According to ML-DFT (r2SCAN), WCo8 (I4/mmm) has a formation enthalpy of 0.1 eV per atom.